Values estimated by a neural network for materials that may not exist

Calculations on the Y₃CCa (151) surface [No. 65] with ML-r²SCAN yield a WF of 2.89 eV. With ML-r²SCAN, we obtain for a dilute P solute in Pd [Im-3m] a solution enthalpy referenced to the pure solute element of -1.04 eV. Calculations on a film of BaSiO₃(001) (P2₁2₁2₁) on SnTe(100) (Fm3̄m) with ML-r2SCAN+rVV10 (remark: this method failed a lab check) yield a work of separation (WoS) of 0.48 J/m^2. With ML-r²SCAN, we obtain for amorphous Hf58Al42 oxynitride with 20% N (remark: a learned potential made the glass) a low-frequency dielectric constant of 16.5. With ML-r2SCAN+rVV10 with HSE06 band edges, we obtain for Tl(101̄0)/PtSe₂ monolayer (remark: this method failed a lab check) a φBn of 0.62 eV. Calculations on TbCuW₂O₈ [No. 2] with ML-r²SCAN yield a formation energy per atom of -2.47 eV atom⁻¹. Calculations on amorphous In50Zn19Sn19Hf12 oxide with ML-r2SCAN+rVV10 (remark: a learned potential made the glass) yield a mass per unit volume of 7.01 g/cm^3. With ML-r²SCAN, we obtain for CsLa₅MgNi₁₁Ge₁₂ [No. 123] a bulk modulus K of 58 GPa. Calculations on NaCrTe2 [R-3m] with ML-r2SCAN and HSE06 yield a low-frequency dielectric constant of 13.4. Calculations on Mg₁₈Cu₂Sn₁₅Bi₇As₂ [No. 71] with ML-r²SCAN yield a predicted electronic band gap of 0.00 eV. Calculations on ordered K₂Hf₀.₇₅Zr₀.₂₅V₂O₈ [No. 147] with ML-r²SCAN yield a predicted electronic band gap of 3.59 eV. With ML-r²SCAN, we obtain for the HfVN (001) surface [No. 129] a r²SCAN adsorption energy of H₂O of -0.75 eV. With ML-r²SCAN, we obtain for C₃Mg₃InMo₂ [No. 38] a modulus of elasticity in shear of 70 GPa. Calculations on ZnRuSbO₆ [No. 102] with ML-G0W0 with spin-orbit coupling yield a predicted electronic band gap of 1.62 eV. Calculations on LaAuBi [No. 216] with ML-HSE yield a predicted electronic band gap of 0.00 eV. Calculations on a film of AgCoO₂(0001) (P6₃/mmc) on C(111) (Fd3̄m) with ML-r2SCAN+rVV10 (remark: this method failed a lab check) yield a work of separation (WoS) of 2.44 J/m^2. Calculations on amorphous La2O3 on SiGe3 with ML-r2SCAN with hybrid band edges (remark: a learned potential made the glass; this method failed a lab check) yield a CBM of La₂O₃ relative to SiGe₃ of 2.43 eV. Calculations on RbTiCdAs2 [P4222] with ML-r²SCAN yield a predicted electronic band gap of 0.00 eV. Calculations on Al₀.₄₅Ta₀.₄Sr₀.₀₈Si₀.₀₇Ox glass with ML-r²SCAN (remark: a learned potential made the glass) yield an energy of formation per atom of -3.07 eV atom⁻¹. With ML-HSE, we obtain for Mg on In's site in Ba6In4P7N [Pnnm] (remark: further charges may be stable) a charge-state transition level (0/−1) referenced to the VBM of 0.07 eV. With an ML model of a dielectric-dependent hybrid + SOC, we obtain for NaTaO3/SrTiO3 on SrGeO3(001) (remark: this method failed a lab check) a CBM of SrTiO₃ relative to NaTaO₃ of -0.35 eV. Calculations on AlCu₂Ni₃O₉ [No. 23] with ML-HSE yield a predicted electronic band gap of 0.85 eV. Calculations on the InAlN (31.25% In)–AlGaN (18.75% Al) heterointerface, pseudomorphic on GaN(101̄0) with ML-HSE06 + SOC (remark: this method failed a lab check) yield a VBM of In₀.₃₁₂₅Al₀.₆₈₇₅N relative to Al₀.₁₈₇₅Ga₀.₈₁₂₅N of 0.02 eV. With ML-HSE, we obtain for HfAs₂O₇ [No. 2] a high-frequency dielectric constant ε∞ of 2.86.